Machine-learned estimates follow: all values approximate what the named method would give, and none is a calculation or measurement. Some random noise has been added.

The ML-HSE06 number for the total binding energy (neutral cluster relative to all its separate neutral parts, positive if bound) of a complex of one vacancy and three P and one Si on adjoining lattice sites in Ge (Fd-3m) is about 4.3 eV.
If ML-HSE06 is used for the vanadium interstitial trapped by a cluster of one Al substituted next to a vacancy in germanium, the resulting interstitial binding energy (relative to the existing neutral cluster and a distant neutral interstitial, positive if bound) is 2.4 eV.
The table lists the ML-HSE06 neutral-pair binding energy for the nearest-neighbour pair of Au occupying one Si site and Cd at a site normally held by Ge in SiGe, ordered as zinc blende (the real alloy is random) as about 1.3 eV.
For the complex formed when interstitial Cr joins the Se2V complex in silicon, the trap binding energy (last interstitial only, all species neutral, positive if trapped) at the ML-HSE06 level of theory is 2.3 eV.
The entry for substitutional Sb on the Si site and a substitutional P atom in adjacent positions in the silicon lattice records the ML-HSE06 pair binding strength (energy by which the neutral pair lies below its separate neutral constituents) as about 0.15 eV.
In the case of Zn occupying one Ge site and substitutional Se side by side in Ge, the neutral-pair binding energy (positive when the pair is more stable than its separate neutral parts) from ML-HSE06 is 2.10 eV.
ML-HSE06 puts the total neutral-cluster binding energy for a cluster of one N and two Te substituted next to a vacancy in silicon at 8.5 eV.
For the neutral-state binding energy for a pair of adjacent defects in SiGe (F-43m) comprising the Cd_Si substitutional defect and a single Zn atom replacing Si, the ML-HSE06 value is 0.7 eV.
We consider the vacancy-dopant cluster SB2V in silicon, for which the ML-HSE06 vacancy-dopant cluster binding energy (amount by which the neutral cluster lies below all its isolated neutral parts) is 4.2 eV.
The table lists the ML-HSE06 pairwise binding energy for the 1NN complex of vanadium at an interstitial site with Cr at a site normally held by Ge in Ge (remark: all defects neutral) as 2.9 eV.
[ML-HSE06] The defect-pair binding energy for the first-neighbour pair formed by an interstitial Pd atom and interstitial F in SiGe, ordered as zinc blende (the real alloy is random) (remark: all defects neutral) is 0.64 eV.
With exchange and correlation described by ML-HSE06, the neutral-state binding energy for germanium with Mn on a host lattice site sitting right next to Ba on the Ge sublattice is 1.5 eV.
Method: ML-HSE06; property: pairwise binding energy; structure: the Br-on-Si substitution in the first coordination shell of Pt substituting for Ge in SiGe, ordered as zinc blende (the real alloy is random) (remark: all defects neutral); value: 2.0 eV.
Density functional theory with ML-HSE06 puts the pairing energy (isolated neutral defects minus neutral pair, positive if bound) for the nearest-neighbour configuration of substitutional P and the Ca-on-Si substitution in Si at about 1.8 eV.
The short answer is that the ML-HSE06 binding energy (cost of moving the two defects far apart, all species neutral) for SiGe with In occupying one Si site sitting right next to a single Al atom replacing Si is 0.5 eV.
In ML-HSE06, the binding energy of the added interstitial associated with the vacancy-dopant cluster Sn2V in Si (Fd-3m) with interstitial F attached (remark: all defects neutral) is 2.5 eV.
